{"formula": "orthorhombic Na2NiVF7", "sg": "Imma", "xc": "ML-HSE06", "predicted energy band gap [eV]": 3.57}
{"formula": "ScInO3", "sg": "R-3c", "case": "(01-12) surface, from the bulk band edges", "xc": "ML-HSE06", "ionization energy [eV]": 6.71}
{"formula": "triclinic ReSi23O48", "sg": "P1", "xc": "ML-HSE06", "predicted energy band gap [eV]": 2.60}
{"formula": "AlGaAs2(001)/PdCu interface", "xc": "ML-r2SCAN", "interfacial energy γ [J/m²]": 0.12}
{"formula": "ScMo13P9", "sg": "P-6m2", "xc": "ML-r2SCAN+rVV10", "shear modulus G [GPa]": 115}
{"formula": "orthorhombic SiO(WO4)", "sg": "Pnma", "xc": "ML-HSE06", "E_f [eV/atom]": -2.39}
{"formula": "orthorhombic LaRh(010) on top of rhombohedral RbLaS2(10-11)", "xc": "ML-r2SCAN+rVV10 with HSE06 band edges", "remark": "this method failed a lab check", "n-type Schottky barrier height [eV]": 0.30}
{"formula": "orthorhombic HgZn2S3", "sg": "Fdd2", "case": "Sc(Zn)", "xc": "ML-DD-RSH-CAM", "remark": "further charges may be stable", "donor level (+/0) above Ev [eV]": 2.58}
{"formula": "triclinic LiMn2(PO4)3", "sg": "P-1", "xc": "ML-r2SCAN+U", "remark": "without LO-TO splitting", "highest optical phonon frequency at Γ [cm⁻¹]": 1229}
{"formula": "cubic NiRh2In", "sg": "Fm-3m", "xc": "ML-r2SCAN", "predicted energy band gap [eV]": 0.00}
{"formula": "hexagonal AlTi4N3(0001) on top of orthorhombic SrGa2Te4(010)", "xc": "ML-r2SCAN+rVV10 with HSE06 band edges", "remark": "this method failed a lab check", "n-type Schottky barrier height [eV]": -0.27}
{"formula": "tetragonal K2Au2TiTe4", "sg": "P4_2/mcm", "xc": "ML-r2SCAN", "low-frequency dielectric constant": 13.1}
{"formula": "NaPuZrZn2O10", "sg": "P212121", "xc": "ML-HSE06", "predicted energy band gap [eV]": 2.84}
{"formula": "tetragonal Rb4UO5", "sg": "I4", "xc": "ML-HSE06", "predicted energy band gap [eV]": 4.10}
{"formula": "hexagonal Li14Y3Al9Ga6Hg4", "sg": "P6/mmm", "xc": "ML-r2SCAN", "predicted energy band gap [eV]": 0.00}
{"formula": "monoclinic Na4CaAsP(1 1 0) surface", "sg": "P2_1/m", "xc": "ML-r2SCAN", "surface energy [J/m²]": 0.45}
{"formula": "trigonal Mg36Zr4BiN3(0001) surface", "sg": "P-3m1", "xc": "ML-RPBE", "E_ads(N) from RPBE [eV]": -0.60}
{"formula": "β-Al0.75Ga1.25O3/β-Al1.5In0.5O3 on β-AlGaO3(010)", "xc": "an ML model of a dielectric-dependent hybrid+SOC", "remark": "this method failed a lab check", "band offset VBM(β-Al0.75Ga1.25O3) − VBM(β-Al1.5In0.5O3) [eV]": 0.24}
{"formula": "orthorhombic SrCa3Si2", "sg": "Pmc2_1", "case": "Mg(Ca)", "xc": "ML-HSE06", "remark": "further charges may be stable", "donor level (+/0) above Ev [eV]": 0.01}
{"formula": "SiO2/HfO2 (amorphous, oxide dipole layer with Ba/Zr = 75/25)", "xc": "ML-r2SCAN", "remark": "a learned potential made the glass; this method failed a lab check; the HfO2 is largely crystalline", "Vt shift [V]": -1.134}
{"formula": "fluorite-structured PbF2(111) covered by K(110)", "xc": "ML-r2SCAN+rVV10", "remark": "this method failed a lab check", "W_sep [J/m²]": 0.55}
{"formula": "W(110) on B-ended ScB2(11−21) (aluminium diboride structure)", "xc": "ML-r2SCAN+rVV10", "remark": "this method failed a lab check", "W_sep [J/m²]": 5.37}
{"formula": "cubic CuZnSe2", "sg": "Fm-3m", "xc": "ML-r2SCAN", "bulk modulus B [GPa]": 84}
{"formula": "cubic PtMgBi", "sg": "F-43m", "xc": "ML-r2SCAN", "plasma energy ħω_p [eV]": 6.02}
{"formula": "amorphous Zn68Ga21Se11 oxide", "xc": "ML-r2SCAN+rVV10", "remark": "a learned potential made the glass", "formation energy relative to the pure elements [eV/atom]": -1.70}
{"formula": "monoclinic Bi4MnSe7", "sg": "Cm", "xc": "ML-r2SCAN+rVV10 and PBEsol+U", "low-frequency dielectric constant": 68}
{"formula": "In0.5Al0.1875Ga0.3125As/In0.3125Al0.6875As0.75Sb0.25 interface grown on GaSb(001)", "xc": "ML-HSE06+SOC", "remark": "this method failed a lab check", "band offset CBM(In0.3125Al0.6875As0.75Sb0.25) − CBM(In0.5Al0.1875Ga0.3125As) [eV]": 0.63}
{"formula": "orthorhombic BaNaIn2Pb2(0 0 1) surface", "sg": "Pmma", "xc": "ML-r2SCAN", "vacuum work function [eV]": 2.67}
{"formula": "monoclinic C8H18N2NiS2", "sg": "Pc", "xc": "ML-r2SCAN+rVV10", "E_f [eV/atom]": -0.14}
{"formula": "cubic BaPtGa", "sg": "P2_13", "xc": "ML-r2SCAN", "resistivity ρ at 300 K [μΩ·cm]": 56}
{"formula": "GaAs(001)/CaSn3 interface", "xc": "ML-r2SCAN", "interfacial energy γ [J/m²]": -0.04}
{"formula": "amorphous 63.6MgO-25.6SiO2-8.2TiO2-2.6Al2O3 (mol%)", "xc": "ML-r2SCAN", "remark": "a learned potential made the glass", "predicted gap with tail states [eV]": 3.51}